Machine-learning estimates, not calculations

a Cu(100)/Ag$_{2}$BaSnS$_{4}$(001) junction was studied in surrogate r²SCAN+rVV10 (remark: this method failed a lab check: work of separation), where its ideal work of separation equals 1.4 J m-2.